# Properties predicted by machine learning for possibly hypothetical materials (not calculations)

Calculations on TiCrSb (110) (F-43m) with an AlTi$_4$N$_3$ (0001) (P6$_3$/mmc) overlayer with ML-r2SCAN+rVV10 with HSE06 band edges (remark: this method failed a lab check) yield an electron barrier height of 0.47 eV.
Calculations on amorphous SiO2/HfO2 with an oxide layer of 75% Tc and 25% Be with ML-r2SCAN meta-GGA (remark: a learned potential made the glass; this method failed a lab check; the HfO2 is largely crystalline) yield a V$_{th}$ shift of -0.149 V.
With ML-r2SCAN+rVV10 with HSE06 band edges, we obtain for Sr(111) on LiTaO3(11−20) (lithium niobate structure) an electron barrier height of 0.53 eV.
Calculations on the interface between largely disordered Nb$_3$Y and a-ZrO$_2$, with 7 interfacial O atoms per nm² with ML-r2SCAN meta-GGA (remark: a learned potential made the glass; this method failed a lab check) yield an effective work function of 3.53 eV.
With ML-r2SCAN meta-GGA, we obtain for a neutral nitrogen vacancy ($\mathrm{V_{N}}$) in TiBe$_5$N$_4$ (Pnnm, No. 58) (N-rich) an energy of formation of 4.92 eV.
With ML-HSE06 with spin–orbit coupling, we obtain for Al$_{0.625}$Ga$_{0.375}$As$_{0.8125}$P$_{0.1875}$/InAlP (In content 25%) (substrate: GaAs(001)) (remark: this method failed a lab check) a conduction band offset (In$_{0.25}$Al$_{0.75}$P relative to Al$_{0.625}$Ga$_{0.375}$As$_{0.8125}$P$_{0.1875}$) of -0.30 eV.
With ML-r2SCAN+rVV10, we obtain for C12H11IN2Ga (Cc) an average electron effective mass of 7.4 m₀.
With ML-r2SCAN+rVV10 with HSE06 band edges, we obtain for scandium fluoride (110) (Pm-3m) with a CoPt (101) (P4/mmm) overlayer (remark: this method failed a lab check) an electron barrier height of 2.74 eV.
Calculations on a (1 0 0)-oriented PdNiO$_2$ surface (I4$_1$22, No. 98) (from the bulk band edges) with ML-r2SCAN+U yield an E$_{vac}$ − E$_{VBM}$ of 5.32 eV.
Calculations on Ba2PtGa3 (Pmm2) with ML-r2SCAN meta-GGA yield a plasma frequency ω$_p$ of 3.31 eV.
With an ML model of the study of adsorption in HSE06+D4 (starting from r2SCAN's structures), we obtain for a (1 3 0)-oriented ordered Y$_3$CTe$_{0.5}$Se$_{1.5}$ surface (C2/m, No. 12) an energy of adsorption of fluorine from D4-corrected HSE06 of -2.50 eV.
With ML-r2SCAN+rVV10 with HSE06 band edges, we obtain for P-62m Pd2Si(11-21) on R-3c GaF3(01-12) (remark: this method failed a lab check) an electron barrier height of 1.34 eV.
With ML-r2SCAN meta-GGA, we obtain for Ru$_2$Mo$_3$La$_8$O$_{24}$ (Pmm2, No. 25) an orientation-averaged linear expansion coefficient α(300 K) of 8.3 10⁻⁶/K.
With ML-r2SCAN meta-GGA, we obtain for amorphous Co58N25Cu14Zr3 (remark: a learned potential made the glass) a density (d) of 7.71 g/cm^3.
Calculations on Al$_2$O$_7$Te$_2$ (P-3m1, No. 164) (300 K) with ML-r2SCAN meta-GGA yield a k$_L$ (no isotope scattering) of 4.9 W/m·K.
With an ML model of a dielectric-dependent hybrid with spin–orbit coupling, we obtain for strontium titanate/Y$_{0.5}$Bi$_{0.5}$GaO$_3$ (substrate: SrTiO$_3$(001)) (remark: this method failed a lab check) a conduction band offset (Y$_{0.5}$Bi$_{0.5}$GaO$_3$ relative to SrTiO$_3$) of 1.47 eV.